O6Sb2Sr [No. 205], Sb/O site exchange, charge: 0
functional: ML-DFT (r2SCAN)
defect formation energy E_form of a closely spaced antisite pair: 9.4 eV

Fm-3m Pb(111) on F-43m ZnS(111)A
functional: ML-r2SCAN+rVV10 with HSE06 band edges
remark: this method failed a lab check
n-SBH: 1.7 eV

cubic erbium antimonide (100) with a tetragonal silver aluminum sulfide (101) overlayer
functional: ML-r2SCAN+rVV10
remark: this method failed a lab check
work per unit area to separate the interface into two free surfaces: 0.8 J m-2

As2Au3Ba4I11Rb3 [No. 1]
functional: ML-r2SCAN and r2SCAN+rVV10
static dielectric constant ε_0: 9

AlNaNbO12P3 [No. 161]
functional: ML-DFT-PBEsol
bulk elastic modulus: 112 GPa

Ge3Li6O20Pd3 [No. 143]
functional: ML-DFT (r2SCAN)
estimated energy gap: 1.1 eV

iridium (001)/indium tantalate (010)
functional: ML-r2SCAN+rVV10 with HSE06 band edges
n-SBH: 2.0 eV

BrSbTe [No. 12], temperature: 300 K
functional: ML-r2SCAN+rVV10
κ_lat without phonon-isotope scattering: 1.3 W/m·K

body-centered cubic niobium, single magnesium impurity atom
functional: ML-DFT (r2SCAN)
solution enthalpy referenced to the pure solute element: 0.7 eV

Zr–La–O glass (24.6 at.% Zr, 10.5 at.% La and 64.9 at.% O)
functional: ML-r2SCAN+rVV10
remark: a learned potential made the glass
E: 116 GPa

MoNNa5O4 [No. 2]
functional: ML-PBEsol+U
electronic dielectric constant: 3.3

Cu2GeMgO4 [No. 162]
functional: ML-DFT (r2SCAN)
average electron effective mass: 0.5 m_0

hexagonal PtSn (10-10) contact to tetragonal calcium molybdate (112)
functional: ML-r2SCAN+rVV10 with HSE06 band edges
remark: this method failed a lab check
n-SBH: 0.6 eV

AgCaSn [No. 62]
functional: ML-r2SCAN, from the Fermi surface
direction-averaged plasma frequency: 3.7 eV

Mg3Al2O5Cl2 (2L)
functional: ML-r2SCAN+rVV10
remark: this method failed a lab check
energy per unit area required to separate the layers: 0.29 J m-2

tetragonal Ga2AsP (100) [zincblende (110)] with a hexagonal AuSn (0001) overlayer
functional: ML-r2SCAN+rVV10
remark: this method failed a lab check
work per unit area to separate the interface into two free surfaces: 1.2 J m-2